Surrogate-model predictions

[ML-estimated r2SCAN+rVV10] Pmmn Cu3Al(100) on Pnma NiSi(011): work of separation per unit area = 2.83 J m⁻²
[ML-estimated r2SCAN+rVV10] TiRe(110) grown on Pd₄S(100): work of separation per unit area = 4.87 J m⁻²
[ML-estimated r2SCAN+rVV10] Cd(10-11) grown on HgIn(11-20): work of separation per unit area = 1.17 J m⁻²
[ML-estimated r2SCAN+rVV10] MgB₂(10-10) grown on Rh(100): work of separation per unit area = 4.91 J m⁻²
[ML-estimated r2SCAN+rVV10] CdCN₂(01-12) grown on PbClF(001): work of separation per unit area = 0.34 J m⁻²
[ML-estimated r2SCAN+rVV10] CaIn₂P₂(0001) grown on Cs₂TeBr₆(111): work of separation per unit area = 0.99 J m⁻²
[ML-estimated r2SCAN+rVV10] Sc₅Si₃(0001) grown on Rh(111): work of separation per unit area = 4.47 J m⁻²
[ML-estimated r2SCAN+rVV10] Pt₂Si(112) grown on Cr₃C₂(001): work of separation per unit area = 3.84 J m⁻²
[ML-estimated r2SCAN+rVV10] TiN(100) grown on Fe(100): work of separation per unit area = 5.03 J m⁻²
[ML-estimated r2SCAN+rVV10] P21/c Pd7Se2(001) on I4/mmm Pt2Si(112): work of separation per unit area = 2.86 J m⁻²
[ML-estimated r2SCAN+rVV10] hexagonal La(0001) grown on Nb₅Te₄(110): work of separation per unit area = 1.71 J m⁻²
[ML-estimated r2SCAN+rVV10] ZrGe(001) grown on ScPt(111): work of separation per unit area = 2.52 J m⁻²
[ML-estimated r2SCAN+rVV10] Ti(0001) grown on AcOBr(001) (remark: this method failed a lab check: work of separation): work of separation per unit area = 0.64 J m⁻²
[ML-estimated r2SCAN+rVV10] Pnma GeS(001) on I4/mmm KAgO(110): work of separation per unit area = 0.36 J m⁻²
[ML-estimated r2SCAN+rVV10] F-43m LiAlGe(110) on P4/nmm NdOCl(001): work of separation per unit area = 0.46 J m⁻²
[ML-estimated r2SCAN+rVV10] Sb₂Te(0001) grown on SrSn(010): work of separation per unit area = 0.75 J m⁻²
[ML-estimated r2SCAN+rVV10] Zr(10-11) grown on Ti₃InN(100): work of separation per unit area = 3.74 J m⁻²
[ML-estimated r2SCAN+rVV10] TaNi₃(010) grown on BiOCl(001) (remark: this method failed a lab check: work of separation): work of separation per unit area = 1.04 J m⁻²
[ML-estimated r2SCAN+rVV10] CuAu₃(111) grown on V₃Sb(100): work of separation per unit area = 2.93 J m⁻²
[ML-estimated r2SCAN+rVV10] Pt₂Si(101) grown on AlP(110) (remark: this method failed a lab check: work of separation): work of separation per unit area = 1.8 J m⁻²
[ML-estimated r2SCAN+rVV10] Cd(0001) grown on cubic ZrO₂(110) (remark: this method failed a lab check: work of separation): work of separation per unit area = 0.68 J m⁻²
[ML-estimated r2SCAN+rVV10] Ir(111) grown on CaO₂H₂(0001) (remark: this method failed a lab check: work of separation): work of separation per unit area = 0.56 J m⁻²
[ML-estimated r2SCAN+rVV10] Ni(100) grown on rhombohedral InSe(0001) (remark: this method failed a lab check: work of separation): work of separation per unit area = 1.23 J m⁻²
[ML-estimated r2SCAN+rVV10] Tl(0001) on InTaO4(010) (wolframite structure) (remark: this method failed a lab check: a work of adhesion's change between two substrates): interface separation energy = 0.71 J m⁻²
[ML-estimated r2SCAN+rVV10] Ag(100) grown on TlInTe₂(110) (remark: this method failed a lab check: work of separation): work of separation per unit area = 1.14 J m⁻²
[ML-estimated r2SCAN+rVV10] cubic La(110) grown on InP(110) (remark: this method failed a lab check: work of separation): work of separation per unit area = 2.24 J m⁻²
[ML-estimated r2SCAN+rVV10] Rh₂P(110) grown on NaCl(100) (remark: this method failed a lab check: work of separation): work of separation per unit area = 0.44 J m⁻²
[ML-estimated r2SCAN+rVV10] Ti₂AlC(0001) grown on ScPt₃(100): work of separation per unit area = 5.55 J m⁻²
[ML-estimated r2SCAN+rVV10] GaF₃(0001) grown on Na₃P(0001): work of separation per unit area = 2.5 J m⁻²
[ML-estimated r2SCAN+rVV10] NiSi₂(111) grown on ScAl₃(111): work of separation per unit area = 2.13 J m⁻²
[ML-estimated r2SCAN+rVV10] Ni₃C(01-12) grown on GaPO₄(10-12) (remark: this method failed a lab check: work of separation): work of separation per unit area = 1.81 J m⁻²
[ML-estimated r2SCAN+rVV10] Fm-3m Cu(111) on C2/m Ti8Se3(001): work of separation per unit area = 2.79 J m⁻²